# A fitted model's guesses

[ML-r²SCAN] Bi₂Dy₄Se₉ (space group Pnma): electron density of states mass = 0.9 m_e
[ML-r2SCAN with HSE06 band edges] TaAg₇S₆ (space group Pc), point defect Co_Ta, growth conditions most conducive to defect formation (remark: further charges may be stable): formation energy with Fermi level at valence band top (charge 0) = 1.5 eV
[ML-r2SCAN+U] WFeSn₂O₆ (space group P1): predicted least direct gap = 1.6 eV
[ML-r²SCAN] Ir₆Al₃Nb₂Be₃ (space group Fm3̄m): states at Fermi level = 0.32 per eV per atom
[ML-r2SCAN+rVV10 shifted to the HSE06 gap] MgNaK₃Br₆ (space group R3̄c): birefringence at long wavelengths = 0.004
[ML-r²SCAN] KNb13O33 (space group C2/m): hydrostatic bulk modulus = 118 GPa
[ML-r2SCAN+rVV10] Bi₅Ba₈Se (space group I4̄): highest plasma frequency = 1.3 eV
[ML-r²SCAN] tondiite Cu₃MgO₆H₆Cl₂: isochoric specific heat at 298 K = 0.71 J/(g K)